Crystal; Theory; Remark; E_form [eV/atom]
amorphous Si34Mg31La21Ca14 oxide; ML-r2SCAN+rVV10; a learned potential made the glass; -3.24
amorphous Si-Sc-O (cation ratio Si:Sc = 98:2); ML-r2SCAN+rVV10; a learned potential made the glass; -2.99
amorphous Ge30As2S47Te21; ML-r2SCAN+rVV10; a learned potential made the glass; -0.17
amorphous N-Ti-B (45 at.% Ti and 5 at.% B, balance N); ML-DFT-r2SCAN; a learned potential made the glass; -1.52
amorphous Se-S-Ga-Te (24 at.% S, 17 at.% Ga and 17 at.% Te, balance Se); ML-r2SCAN+rVV10; a learned potential made the glass; -0.22
amorphous Ta43Sc38Hf19 oxide; ML-r2SCAN+rVV10; a learned potential made the glass; -3.44
amorphous Zr-Si-Pb-O (cation ratio Zr:Si:Pb = 58:33:9); ML-r2SCAN+rVV10; a learned potential made the glass; -3.27
amorphous La-Hf-O (cation ratio La:Hf = 65:35); ML-r2SCAN+rVV10; a learned potential made the glass; -3.74
amorphous Te-Si-Se-Sb (29 at.% Si, 21 at.% Se and 11 at.% Sb, balance Te); ML-r2SCAN+rVV10; a learned potential made the glass; -0.11
amorphous Si-Te-Cs (37 at.% Te and 17 at.% Cs, balance Si); ML-r2SCAN+rVV10; a learned potential made the glass; -0.22
amorphous As41Ga12Te47; ML-r2SCAN+rVV10; a learned potential made the glass; 0.00
amorphous Si-Al-Sn-Ge-O (cation ratio Si:Al:Sn:Ge = 28:25:24:23); ML-r2SCAN+rVV10; a learned potential made the glass; -2.36
amorphous Si27.8Mg10.8O51.6N9.8; ML-r2SCAN+rVV10; a learned potential made the glass; -2.63
amorphous Ba40Al40Fe11N9 oxide; ML-r2SCAN+rVV10; a learned potential made the glass; -3.03
amorphous Zn57Sn21In15Ga7 oxide; ML-r2SCAN+rVV10; a learned potential made the glass; -1.68
amorphous Hf-Zr-La-Mg-O (cation ratio Hf:Zr:La:Mg = 44:27:22:7); ML-r2SCAN+rVV10; a learned potential made the glass; -3.70
amorphous Lu47La40Mg13 oxide; ML-r2SCAN+rVV10; a learned potential made the glass; -3.60
amorphous La59Ti21Si20 oxide; ML-r2SCAN+rVV10; a learned potential made the glass; -3.57
amorphous (Nb0.67Ta0.33)2O5; ML-r2SCAN+rVV10; a learned potential made the glass; -2.90
amorphous IGTO (Sn:Ga:In = 54:35:11); ML-r2SCAN+rVV10; a learned potential made the glass; -1.83
amorphous Al59Si30Zn11 oxide; ML-r2SCAN+rVV10; a learned potential made the glass; -2.97
amorphous Ba66Mg24Al10 oxide; ML-r2SCAN+rVV10; a learned potential made the glass; -2.91
amorphous (Hf0.52Te0.48)O2; ML-r2SCAN+rVV10; a learned potential made the glass; -2.45
amorphous La22.8Si15.2O57.1N5; ML-r2SCAN+rVV10; a learned potential made the glass; -3.35
amorphous Ge-Te-Se-As (22 at.% Te, 21 at.% Se and 5 at.% As, balance Ge); ML-r2SCAN+rVV10; a learned potential made the glass; 0.01
amorphous Si-Ti-Sn-Ba-O (cation ratio Si:Ti:Sn:Ba = 58:23:14:5); ML-r2SCAN+rVV10; a learned potential made the glass; -2.89
amorphous Se-S-Sb-Te (29 at.% S, 19 at.% Sb and 6 at.% Te, balance Se); ML-r2SCAN+rVV10; a learned potential made the glass; -0.02
amorphous Zr-H-O-N (28 at.% H, 17 at.% O and 12 at.% N, balance Zr, mass density 1.971 g cm⁻³); ML-r2SCAN+rVV10; a learned potential made the glass; -1.79
amorphous Fe-P-Co (28 at.% P and 11 at.% Co, balance Fe); ML-DFT-r2SCAN; a learned potential made the glass; -0.17
amorphous Si:H (11 at.% H, mass density 2.188 g cm⁻³); ML-r2SCAN+rVV10; a learned potential made the glass; 0.26
amorphous Al73Ni27 oxynitride with 8% N; ML-r2SCAN+rVV10; a learned potential made the glass; -2.74
amorphous Al-Ti-O (cation ratio Al:Ti = 85:15); ML-r2SCAN+rVV10; a learned potential made the glass; -3.25